Machine-learning estimates, not calculations

According to ML-estimated r2SCAN+rVV10, Ir(111) on V2O5(001) (shcherbinaite structure) (remark: this method failed a lab check: a work of adhesion's change between two substrates) has an ideal work of separation of 0.96 J m-2.
According to ML-estimated r2SCAN+rVV10, a film of Ba2ZrO4(001) on KHoS2(10-14) has an ideal work of separation of 1.13 J m-2.
At the ML-estimated r2SCAN+rVV10 level, I4/m Ti4O5(101) on Fm-3m CaO(100) (remark: this method failed a lab check: work of separation) shows an ideal work of separation of 1.23 J m-2.
At the ML-estimated r2SCAN+rVV10 level, a film of CoSi2(111) on Er2O2Se(01-11) (remark: this method failed a lab check: work of separation) shows an ideal work of separation of 1.18 J m-2.
At the ML-estimated r2SCAN+rVV10 level, a film of Ca3SnO(110) on AlGaN2(010) [wurtzite (10-10)] shows an ideal work of separation of 1.52 J m-2.
At the ML-estimated r2SCAN+rVV10 level, a film of YCo5(0001) on Ti2O3(0001) shows an ideal work of separation of 2.74 J m-2.
According to ML-estimated r2SCAN+rVV10, a film of Ba2Nb5O9(001) on TaAs(001) has an ideal work of separation of 2.46 J m-2.
According to ML-estimated r2SCAN+rVV10, a film of BaPdS2(010) on B(10-11) has an ideal work of separation of 1.34 J m-2.
At the ML-estimated r2SCAN+rVV10 level, Fe(110) deposited on Mo2N(101) (remark: this method has passed no lab check, and failed one on pairs that react) shows an ideal work of separation of 3.93 J m-2.
According to ML-estimated r2SCAN+rVV10, a film of SiTe2(0001) on SrTl(110) has an ideal work of separation of 1.34 J m-2.
At the ML-estimated r2SCAN+rVV10 level, a film of Cr5B3(101) on LaCuOS(001) (remark: this method failed a lab check: work of separation) shows an ideal work of separation of 2.81 J m-2.
At the ML-estimated r2SCAN+rVV10 level, a film of Mo3Ge(100) on LaSn3(110) shows an ideal work of separation of 2.78 J m-2.
According to ML-estimated r2SCAN+rVV10, I4/mcm Mo5Si3(110) on I4/mcm Nb5Si3(100) has an ideal work of separation of 4.07 J m-2.
According to ML-estimated r2SCAN+rVV10, a film of NdSe(100) on c-BN(110) (remark: this method failed a lab check: work of separation) has an ideal work of separation of 1.05 J m-2.
At the ML-estimated r2SCAN+rVV10 level, P42/mnm CrO2(100) on P4mm BaTiO3(100) (remark: this method failed a lab check: work of separation) shows an ideal work of separation of 1.74 J m-2.
At the ML-estimated r2SCAN+rVV10 level, a film of Ni3P(110) on PtAl(110) shows an ideal work of separation of 2.63 J m-2.
According to ML-estimated r2SCAN+rVV10, a film of Ti6O(0001) on TiAl(001) has an ideal work of separation of 4.42 J m-2.
According to ML-estimated r2SCAN+rVV10, a film of ZrC(100) on LaH2(110) has an ideal work of separation of 1.32 J m-2.
At the ML-estimated r2SCAN+rVV10 level, a film of ScNiBi(100) on tetragonal GeO2(100) shows an ideal work of separation of 1.67 J m-2.
At the ML-estimated r2SCAN+rVV10 level, a film of TaGe2(10-10) on LaS(100) shows an ideal work of separation of 1.85 J m-2.
At the ML-estimated r2SCAN+rVV10 level, a film of YSi(111) on ZnV2O6(10-1) (remark: this method failed a lab check: work of separation) shows an ideal work of separation of 2.01 J m-2.
At the ML-estimated r2SCAN+rVV10 level, a film of Co2MnSi(111) on Pb3O4(100) (remark: this method failed a lab check: work of separation) shows an ideal work of separation of 2.5 J m-2.
According to ML-estimated r2SCAN+rVV10, a film of ZnAs(100) on B6O(01-12) has an ideal work of separation of 2.22 J m-2.
According to ML-estimated r2SCAN+rVV10, a film of TiAl(110) on CdF2(110) (remark: this method failed a lab check: work of separation) has an ideal work of separation of 1.8 J m-2.
According to ML-estimated r2SCAN+rVV10, a film of Tb(10-10) on TbZn(110) has an ideal work of separation of 1.84 J m-2.
According to ML-estimated r2SCAN+rVV10, a film of YbIn(111) on TiO2(101) [P4_2/mnm] (remark: this method failed a lab check: work of separation) has an ideal work of separation of 1.83 J m-2.
At the ML-estimated r2SCAN+rVV10 level, a film of GdInO3(10-10) on NiF2(110) shows an ideal work of separation of 1.31 J m-2.
At the ML-estimated r2SCAN+rVV10 level, Ni(001) deposited on KBr(001) (remark: this method failed a lab check: a work of adhesion's change between two substrates) shows an ideal work of separation of 0.53 J m-2.
At the ML-estimated r2SCAN+rVV10 level, Fm-3m Na2S(110) on I-42d CuGaSe2(110) shows an ideal work of separation of 0.64 J m-2.
According to ML-estimated r2SCAN+rVV10, a film of β-W(100) on CaSO4(010) (remark: this method failed a lab check: work of separation) has an ideal work of separation of 0.87 J m-2.
At the ML-estimated r2SCAN+rVV10 level, a film of NbRu(101) on Li(100) shows an ideal work of separation of 2.1 J m-2.
At the ML-estimated r2SCAN+rVV10 level, a film of Ru(10-10) on AgScSe2(10-10) (remark: this method failed a lab check: work of separation) shows an ideal work of separation of 2.34 J m-2.